Estimated by a model fitted to DFT

With ML-estimated r2SCAN+rVV10, we obtain for Pm-3m ScPt(110) on P42/mnm SnO2(100) (remark: this method failed a lab check: work of separation) a work of interfacial separation of 3.4 J m-2.
With ML-estimated r2SCAN+rVV10, we obtain for Au(111) on MgCO3(10−14) (calcite structure) (remark: this method failed a lab check: a work of adhesion's change between two substrates) a work of separation (WoS) of 0.4 J m-2.
With ML-estimated r2SCAN+rVV10, we obtain for the Mg(0001)/rutile-structured TiO2(100) interface (remark: this method failed a lab check: a work of adhesion's change between two substrates) a work of separation (WoS) of 1.3 J m-2.
Calculations on C2/m Ga4GeO8(20-1) on C2/c MgGeO3(110) with ML-estimated r2SCAN+rVV10 yield a work of interfacial separation of 0.7 J m-2.
With ML-estimated r2SCAN+rVV10, we obtain for the P6_3/mmc Ti3Al(10-10)/Fm-3m Al(111) interface a work of interfacial separation of 3.3 J m-2.
Calculations on the Ru(0001)/N-terminated tungsten carbide-structured TaN(10−12) interface with ML-estimated r2SCAN+rVV10 (remark: this method has passed no lab check, and failed one on pairs that react) yield a work of separation (WoS) of 2.8 J m-2.
Calculations on the Fm-3m Cu(100)/Fm-3m PaAs(100) interface with ML-estimated r2SCAN+rVV10 yield a work of interfacial separation of 2.4 J m-2.
Calculations on the Pnma GdGaO3(001)/P2_1/c LaTaO4(100) interface with ML-estimated r2SCAN+rVV10 yield a work of interfacial separation of 1.8 J m-2.
With ML-estimated r2SCAN+rVV10, we obtain for P4/mbm Hf3Ge2(100) on R-3m LiRhO2(0001) (remark: this method failed a lab check: work of separation) a work of interfacial separation of 2.6 J m-2.
With ML-estimated r2SCAN+rVV10, we obtain for the Nb(110)/Li2O(110) interface (remark: this method failed a lab check: a work of adhesion's change between two substrates) a work of separation (WoS) of 1.7 J m-2.
Calculations on the P2_1/c MoO2(010)/Fm-3m LaS(100) interface with ML-estimated r2SCAN+rVV10 yield a work of interfacial separation of 1.9 J m-2.
Calculations on the Cmcm Nb2B3(010)/Pnma SrZnO2(100) interface with ML-estimated r2SCAN+rVV10 (remark: this method failed a lab check: work of separation) yield a work of interfacial separation of 1.9 J m-2.
With ML-estimated r2SCAN+rVV10, we obtain for the Fm-3m TiC(100)/I4/mmm Ba2HfS4(001) interface (remark: this method failed a lab check: work of separation) a work of interfacial separation of 0.6 J m-2.
With ML-estimated r2SCAN+rVV10, we obtain for the Ag(111)/VC(110) interface (remark: this method has passed no lab check, and failed one on pairs that react) a work of separation (WoS) of 2.5 J m-2.
With ML-estimated r2SCAN+rVV10, we obtain for the I4/mmm In(001)/Fddd RuGa2(111) interface (remark: this method failed a lab check: work of separation) a work of interfacial separation of 1.7 J m-2.
Calculations on the Pm-3m SrMg(111)/I4/mmm Pa(101) interface with ML-estimated r2SCAN+rVV10 yield a work of interfacial separation of 2 J m-2.